Estimates, from a fitted model

# ML-estimated shear modulus [GPa]; ML-estimated Debye θ [K]; ML-estimated volume per atom [Å³ per atom]; ML-estimated bulk modulus B [GPa]; ML-estimated formation enthalpy [eV/atom]
Si₃Pd₂ is 51, 360, 15.39, 150, -0.39
hexagonal OsSc₂C (space group P6₃/mmc, hexagonal) is 76, 386, 15.21, 170, -0.61
Sn₀.₁₉Ge₀.₈₁ is 41, 312, 24.5, 70, 0.02
Ag₂Te₀.₀₃Se₀.₉₇ is 14, 156, 20.3, 65, -0.13
MnCoBi₂O₆ is 52, 313, 12.14, 110, -1.48
PdTiNb is 53, 304, 16.32, 170, -0.36
ordered Zn₀.₅Cd₀.₅ is 29, 247, 18.45, 52, -0.02
In₂Sm₄S₉ is 35, 284, 22.0, 80, -1.80
cubic Mg₁.₉₈Li₀.₀₂Ge₀.₆Sn₀.₄ (space group Fm3̄m, cubic) is 40, 415, 23.2, 49, -0.33
Nb₂ErC is 64, 330, 16.93, 150, -0.48
Fe₅NdBaO₁₀ is 48, 420, 13.34, 130, -2.23
cubic Co₀.₀₄Fe₂.₈₈₅Ca₀.₀₈₁Mg₀.₀₆₉Al₁.₉Si₃O₁₂ (space group Ia3̄d, cubic) is 90, 712, 9.60, 180, -2.75
Sc₂GeB is 69, 482, 16.63, 110, -0.83
rhombohedral As₀.₇₄Sb₀.₂₆ (space group R3̄m, rhombohedral) is 30, 256, 23.6, 46, -0.04
Ba₀.₉₂Ni₄Sb₉.₂Sn₂.₈ is 42, 256, 23.5, 78, -0.31
Ti₀.₉₄Y₀.₀₆Ni is 46, 348, 14.08, 140, -0.36
V₀.₀₉₇₂Mn₂.₃₃₂₈Fe₀.₄₇Ca₀.₁₂Ga₁.₉₈Ge₃O₁₂ is 67, 518, 11.05, 160, -2.09
AuZn₂ is 28, 219, 15.84, 110, -0.21
Mn₃Si₀.₀₆P₀.₉₄ is 71, 427, 12.16, 110, -0.44
Fe₂V is 90, 494, 11.98, 200, -0.12
CsF₀.₁I₀.₉ is 7.1, 125, 46.1, 13, -1.87
rhombohedral Co₁.₈Se₀.₂S₀.₈ (space group R3̄m, rhombohedral) is 57, 379, 12.95, 130, -0.34
CBr₃ is 4.9, 126, 28.8, 9, 0.00
Ti₀.₈₇Ga₀.₁₃ is 52, 416, 16.96, 110, -0.17